Estimates from a network trained on simulations for materials that may not exist (not first-principles results).

ML-r²SCAN with HSE06 band edges run on ordered Sn0.5Si0.5O2 (I4_1md), Si_Sn (remark: further charges may be stable) finished: (0/+1) thermodynamic transition level above the valence band edge = 0.7 eV